A fitted model's guesses for possibly hypothetical materials (not first-principles results).

Zr2V3BIrPd2 (I4mm); ML-r²SCAN; rigidity modulus 78 GPa
junction between Ge0.875Si0.125 and Al0.875In0.125P, (001) orientation, at the in-plane lattice constant of GaAs; ML-HSE06 + spin-orbit coupling (remark: this method failed a lab check); valence band offset ΔEv (positive if lower in In0.125Al0.875P) 1.39 eV
Hf3Si2 on SiGe(001); ML-r2SCAN with HSE06 band edges (remark: this method failed a lab check); n-type Schottky barrier height 0.51 eV
junction between Ge0.90625Si0.09375 and Ge0.65625Si0.34375, (001) orientation, at the in-plane lattice constant of Si0.25Ge0.75; ML-HSE06 + spin-orbit coupling (remark: this method failed a lab check); valence band offset ΔEv (positive if lower in Si0.34375Ge0.65625) 0.23 eV
Li2PdF6 (P4_2/mnm); ML-r²SCAN; B0 57 GPa
Ta3V9ZnSe19 (P4/mmm), (1 1 2)-oriented surface; an ML model of the study of adsorption in HSE06+D4 (starting from r2SCAN's structures); H* adsorption energy ΔE_ads (hybrid DFT, HSE06+D4) -0.46 eV
BaSnGe (Pnma); ML-r²SCAN; B0 27.2 GPa
Hf2GeSi (Amm2), neutral V_Hf, Hf-rich; ML-r²SCAN; E_f 2.55 eV
BaMg2Zn4Ag2F (Cm); ML-r²SCAN; ΔHf -0.63 eV/atom
PbZnMnF6 (P-31c); ML-r2SCAN+U; mh 4.8 m_e
Ba4MnZnNbSbO12 (P2/c); ML-r²SCAN; B0 140 GPa
a-Si20.8Al10.2B9.8O35N24.3; ML-r²SCAN (remark: a learned potential made the glass); static relative permittivity 6.29
a-Si20.7W13.2O36.4N29.8; ML-r2SCAN+rVV10 (remark: a learned potential made the glass); Young's modulus (Y) 121 GPa
LiTiMnCoBi12 (Fm-3m); ML-r²SCAN; ΔHf 0.02 eV/atom
Sr5Te4Se (R-3m), (0001)-oriented surface; ML-r2SCAN+rVV10; surface energy 0.90 J/m^2
PtClZn (I4mm); ML-r2SCAN+rVV10; estimated VBM–CBM gap 0.00 eV